Estimates, from a fitted model

Columns: ML-estimated resistivity [μΩ cm]; ML-estimated Debye characteristic temperature [K]
LuGePd (P63mc): 66 264
DyAl3Cu: 19 419
DyNi2B2O: 46 466
YGaNi2B2: 43 488
Sr2Zr4O: 90 248
LuCo3Pt: 61 286
CaBeGe2 (I4/mmm): 69 362
CGePd2: 37 312
PrPt4As12: 280 277
Cr0.65Mo1.35As: 150 363
CrNiGe: 300 358
Al2Mo2N: 140 450
ScPt2Mo: 29 308
HoCu2Co2N: 52 341
HfP (P63/mmc): 70 368
Yb2Y2Cu: 57 167
Hf4Si3: 59 359
Gd2P: 180 253
VMo1.8Au0.2: 44 397
Ce0.9Bi0.1Co1.85As2: 110 314
Ce4V3: 180 162
YbNi4Cu2: 20 344
YRh3B0.36C0.64: 42 366
Sr2NdFe4P5: 160 366
Sc2Hf3Br4: 120 204
Cr2O (P-31m): 100 545
SrFe2Al9: 130 449
Yb3Sn13Ir4: 80 225
CeSn: 130 210
Zr3GeC2: 36 560
Cs3Ti8Pt4O3: 200 238
La5Ga2In4: 180 221